Estimates for ideal, clean interfaces

[surrogate r²SCAN+rVV10] Pmmn Ag3Sn(001)/P-3m1 TiS2(0001) (remark: this method failed a lab check: work of separation): work of separation = 0.8 J/m²
[surrogate r²SCAN+rVV10] P-3m1 Sb2Te(0001)/P6_3/mmc Hf(10-11): work of separation = 2.33 J/m²